Estimates from a network trained on simulations (not calculations).

With ML-r²SCAN+rVV10, we obtain for cubic CaS (100) with a hexagonal Co (10-11) overlayer (remark: this method failed a lab check) a work of separation of 1.22 J/m².
With ML-r²SCAN+rVV10, we obtain for tetragonal LaSF (001) with a cubic Ag (111) overlayer (remark: this method failed a lab check) a work of separation of 0.81 J/m².
With ML-r²SCAN+rVV10, we obtain for orthorhombic ScAlN2 (010) [wurtzite (10-10)] with a hexagonal NbB2 (0001) overlayer (remark: this method failed a lab check) a work of separation of 2.83 J/m².
With ML-r²SCAN+rVV10, we obtain for Pnma Co2Si(001) on R-3m MgCN2(01-12) (remark: this method failed a lab check) a work of separation of 0.76 J/m².